Estimates, from a fitted model

For each compound: ML-estimated band gap [eV]; ML-estimated mean atomic volume [Å³]; ML-estimated Debye temperature Θ_D [K]
Nd3CuGaSe7 is 1.8, 24.4, 236
CrB1.96Co0.04Pb6O12 is 1.9, 15.80, 209
BaSi1.5Ge0.5O5 is 6.0, 14.24, 459
K3Ta2AsTe0.8S10.2 is 2.0, 25.4, 202
Cs3La2B3O9 is 5.4, 17.34, 247
Ge2Bi2Se3S2 is 0.80, 24.9, 199
La3V1.6Sb0.4N6 is 1.6, 15.19, 385
Eu2MoO6 is 3.2, 13.20, 374
V1.96Ho0.04O5 is 2.2, 12.82, 436
Mg3P1.96V0.04O8 is 6.1, 11.94, 624
CaMgAl2O5 (P21/c) is 6.7, 10.64, 699
ordered SrTe0.5Se0.5 is 3.6, 33.4, 230
In2Os is 0.13, 19.15, 289
Cd0.34Ga0.66Sb0.95Te0.05 is 0.56, 29.9, 228
La3In0.05Ga0.95CuSe7 is 1.9, 25.5, 232
Tl2Cd3Se4 is 1.7, 27.3, 147
TaNi4As2ClO11 is 3.4, 12.34, 434
Ag2SiSe3 (No. 9) is 1.8, 23.9, 177
TlMo0.15Fe0.85F3 is 3.0, 15.46, 241
EuTa2BiO8 is 3.6, 13.05, 370
Sr3.98Ca0.02V2Se6O21 is 2.9, 14.89, 319
Er(AlS2)3 is 3.1, 20.8, 341
Sc0.88V0.12N0.9O0.1 is 1.4, 11.37, 731
TiO1.99S0.01 is 3.1, 10.70, 760
Si0.3Ge0.7O2 (No. 152) is 6.1, 12.88, 410
Sr0.05Ca0.95Ga2NiS5 is 2.0, 20.5, 300
AsPNi is 0.52, 15.66, 425
Sn4SBr6 is 2.6, 29.8, 142
KPr2Ag3Te5 (No. 63) is 1.2, 30.6, 170
Rb7Ag3Bi3PdF21 is 2.7, 18.67, 217
Hf0.97As0.03Se2 is 1.2, 24.9, 191
LiInGeTe4 is 1.1, 31.8, 169